Estimated by a model fitted to DFT

* h-boron nitride (P63/mmc), Al dopant on a B site neighboring a vanadium interstitial: estimated HSE06 hybrid DFT (remark: shallow levels aren't counted) transition level above valence band (0/-1) 4.43 eV
* monoclinic hafnium oxide, Mn dopant on a Hf site neighboring a Ti dopant on a Hf site: surrogate HSE06 hybrid DFT binding energy (positive if they attract) (Mn_Hf(-3) + Ti_Hf(-1) → Mn_Hf–Ti_Hf(-4)) -0.44 eV